Estimates for ideal, clean interfaces

Formula & Method & Work of separation [J/m²] \\
\hline
P63mc GaN(11-20) on I-4 ZnGa2S4(100) & surrogate r2SCAN+rVV10 & 0.5 \\